Surrogate-model predictions

ML-estimated r2SCAN+rVV10 predicts that P63/mmc Sr(0001) on P-3m1 Co2AlSi2(0001) has an ideal work of separation (W_sep) of 2.14 J m⁻².

ML-estimated r2SCAN+rVV10 predicts that hexagonal niobium gallium carbide (0001) covered by orthorhombic yttrium monosilicide (001) has an ideal work of separation (W_sep) of 3.19 J m⁻².

ML-estimated r2SCAN+rVV10 predicts that orthorhombic calcium stannate (010) covered by cubic dirhodium phosphide (100) (remark: this method failed a lab check: work of separation) has an ideal work of separation (W_sep) of 2.62 J m⁻².

ML-estimated r2SCAN+rVV10 predicts that tetragonal Cu2CdSiTe4(110) covered by tetragonal iron platinum (100) (remark: this method failed a lab check: work of separation) has an ideal work of separation (W_sep) of 2.24 J m⁻².

ML-estimated r2SCAN+rVV10 gives trigonal silicon ditelluride (0001) covered by cubic FeNi3(110) an ideal work of separation (W_sep) of 2.4 J m⁻².

ML-estimated r2SCAN+rVV10 gives cubic terbium arsenide (100) covered by tetragonal TaRu(110) an ideal work of separation (W_sep) of 2.56 J m⁻².

ML-estimated r2SCAN+rVV10 gives cubic aluminum arsenide (100) covered by tetragonal BaNb4O6(001) (remark: this method failed a lab check: work of separation) an ideal work of separation (W_sep) of 1.64 J m⁻².

ML-estimated r2SCAN+rVV10 gives tetragonal iron platinum (001) covered by cubic Co2MnSi(111) an ideal work of separation (W_sep) of 4.81 J m⁻².